Estimated by a model fitted to DFT

Crystal; Space group; System; Method; Remark; Result
HfZrO4; Pc; 1NN complex of the Li_i defect with As on the Zr sublattice, an ordered alloy; surrogate HSE06; -; complex binding energy with E_F at mid-gap 0.32 eV
low quartz (SiO2); -; complex of Lu substituting for Si and an extra, interstitial Li atom; ML-estimated HSE06; -; binding energy of the pair in charge state 0 1.46 eV
hexagonal BN; -; substitutional O on the N site adjacent to the Sn_B substitutional defect; estimated HSE06; -; binding energy (positive if they attract) (between neutral defects) 4.62 eV
wurtzite GaN; -; Cu_Ga substitutional defect and S substituting for N side by side; ML-predicted HSE06; shallow levels aren't counted; ε(+1/0) − E_V 0.15 eV
4H-SiC; -; Te on C's site next to interstitial C; estimated HSE06; -; binding energy (positive if they attract) (Te_C(0) + C_i(-1) → Te_C–C_i(-1)) 1.78 eV
wurtzite ZnO; P63mc; nearest-neighbour pair of interstitial Cr and Ga on the Zn sublattice; estimated HSE06; shallow levels aren't counted; energy of the +4/+3 transition below the conduction band bottom 2.41 eV
quartz-type GeO2; -; first-neighbour pair formed by Sn on the Ge sublattice and interstitial Fe; ML-estimated HSE06; shallow levels aren't counted; ε(+2/+1) above the valence band maximum 2.01 eV
LiTaO3; R3c; diffusing S interstitials carrying total charge -2, rhombohedral; ML-estimated HSE06; -; migration barrier 1.21 eV